Estimates, from a fitted model

ML-estimated band gap [eV]:
Ga$_3$Ag$_3$GeSe$_8$: 1.87
K0.9Cs2.1ScC2O7: 5.19
CsEu9Cd4S18: 1.92
Na$_8$SnSb$_4$Te$_{12}$: 0.93
CuAu2F8: 2.52
Y$_2$Zr$_2$S$_2$O$_5$: 3.25
Ag$_2$Zr$_{0.98}$Hf$_{0.02}$F$_2$Se$_2$O$_6$: 3.15
Ga$_{0.26}$In$_{0.74}$As$_{0.7}$Sb$_{0.3}$: 0.35
ZnCl$_{3.2}$I$_{0.8}$: 2.96
Mg0.1Ga1.9O3: 5.08
Pb$_{0.36}$Mg$_{0.04}$Ca$_{0.3}$Sr$_{0.3}$MoO$_4$: 3.48
Ca2SnTe4: 0.78
AgCu$_{0.94}$Na$_{0.06}$HgTiSe$_4$: 1.03
Ca$_{0.2}$Eu$_{0.8}$Cd$_2$P$_2$ [P$\bar{3}$m1]: 1.25
Rb$_{0.4}$Na$_{1.6}$PtSe$_2$: 1.48
BaV2O5: 1.53
WO$_{0.6}$Te$_{1.4}$ [P$\bar{6}$m2]: 0.64
NaSi$_2$Br$_{0.02}$Cl$_{0.98}$O$_6$ [C2/c]: 6.05
Mg$_2$SnTe$_2$S$_2$: 1.44
Ti$_{0.28}$W$_{0.72}$S$_2$: 1.03
CoC$_2$(SO)$_2$ [C2/m]: 2.82
NaV(CuTe$_2$)$_2$: 0.67
La$_4$N$_2$O$_3$: 2.16
Rb$_4$SnTe$_3$: 1.95
Ag$_3$Nb$_2$GeTe$_{11}$: 0.39
Li$_4$VN$_3$ [Ibca]: 2.33
AgHg$_3$PS$_6$: 2.07
gallium monoxide (GaO): 3.39
Pd$_3$MgSe$_8$: 0.87
Gd$_{1.7}$Sc$_{2.3}$S$_6$: 1.98
RuGe$_{0.97}$Si$_{0.03}$ [P2$_1$3]: 0.16
CuSbPbS0.78Se2.22 [Pmn21, #31]: 1.01